# Properties predicted by machine learning for materials that may not exist

ML-r²SCAN run on CRuO4 [P21/m] finished: formation energy from the elements = -1.11 eV/atom
ML-r²SCAN run on monoclinic SrAgAu2Zn [P2/m] finished: formation energy from the elements = -0.45 eV/atom
ML-r2SCAN+rVV10 run on triclinic YZrSbO6 [P-1] finished: formation energy from the elements = -3.03 eV/atom
ML-r²SCAN run on triclinic Cu4Tc3BRh2Au6 [P1] finished: formation energy from the elements = 0.01 eV/atom
ML-HSE06+D3 run on orthorhombic Ca2Cd2SeS3 [Pna2_1] finished: formation energy from the elements = -1.44 eV/atom
ML-r2SCAN+U+rVV10 run on rhombohedral LaCuBF8 [R-3m] finished: formation energy from the elements = -3.24 eV/atom
ML-r²SCAN run on CrNi2Pd9 [P4/mmm] finished: formation energy from the elements = -0.02 eV/atom
ML-r²SCAN run on triclinic HgTaF6 [P-1] finished: formation energy from the elements = -2.93 eV/atom